Estimated by a model fitted to DFT

{"compound": "β-Ga₂O₃", "system": "diffusion of Ga-site K via Ga vacancies, 5- charge state", "method": "surrogate r2SCAN meta-GGA", "migration barrier [eV]": 2.22}
{"compound": "bixbyite O₃Y₂", "system": "interstitial Se diffusion, 2+ charge state", "method": "ML-predicted HSE06 hybrid DFT", "migration barrier [eV]": 1.63}
{"compound": "diamond-cubic C", "system": "interstitial Bi diffusion, 1- charge state", "method": "ML-predicted r2SCAN meta-GGA", "migration barrier [eV]": 5.3}
{"compound": "GeO2", "space_group": "P3121", "system": "As migration by the interstitial mechanism, α-quartz, charge +1", "method": "ML-estimated r2SCAN meta-GGA", "migration barrier [eV]": 0.91}
{"compound": "polar orthorhombic HfO₂", "system": "interstitial Fe diffusion, 2+ charge state", "method": "ML-estimated r2SCAN meta-GGA", "migration barrier [eV]": 2.68}
{"compound": "zinc-blende SZn", "system": "diffusion of Zn-site Ti via Zn vacancies, neutral charge state", "method": "ML-r2SCAN meta-GGA", "migration barrier [eV]": 1.5}
{"compound": "hexagonal La₂O₃", "system": "diffusion of La-site Li via La vacancies, 5- charge state", "method": "estimated r2SCAN meta-GGA", "migration barrier [eV]": 1.28}
{"compound": "θ-Al₂O₃", "system": "interstitial F diffusion, 1+ charge state", "method": "ML-estimated r2SCAN meta-GGA", "migration barrier [eV]": 1.21}
{"compound": "Nb", "space_group": "Im-3m", "system": "Hf migration by the vacancy mechanism, bcc, on Nb's site, paired with a vacancy of Nb", "method": "estimated r2SCAN meta-GGA", "migration barrier [eV]": 1.05}
{"compound": "Cu", "system": "diffusion of Cu-site F via Cu vacancies", "method": "ML-r2SCAN meta-GGA", "migration barrier [eV]": 0.75}
{"compound": "4H-CSi", "system": "diffusion of Si-site Mg via Si vacancies, 2+ charge state", "method": "surrogate HSE06 hybrid DFT", "migration barrier [eV]": 5}
{"compound": "orthorhombic N₂OSi₂", "system": "diffusion of N-site C via N vacancies, neutral charge state", "method": "ML-estimated HSE06 hybrid DFT", "migration barrier [eV]": 4.74}
{"compound": "fluorite-type CaF₂", "system": "diffusion of Ca-site Ni via Ca vacancies, neutral charge state", "method": "ML-predicted HSE06 hybrid DFT", "migration barrier [eV]": 2.18}
{"compound": "ordered ferroelectric Hf₀.₅Zr₀.₅O₂", "system": "interstitial Si diffusion, neutral charge state", "method": "ML-predicted r2SCAN meta-GGA", "migration barrier [eV]": 1.19}
{"compound": "AlAs", "system": "interstitial Cu diffusion, neutral charge state", "method": "ML-predicted r2SCAN meta-GGA", "migration barrier [eV]": 0.39}
{"compound": "GaP", "system": "interstitial Br diffusion, 1+ charge state", "method": "surrogate HSE06 hybrid DFT", "migration barrier [eV]": 1.33}